Estimates for ideal, clean interfaces

At the ML-estimated r2SCAN+rVV10 level, R3̄m RbErO₂(0001)/P3̄m1 MgBr₂(0001) shows a W_sep of 0.19 J/m2.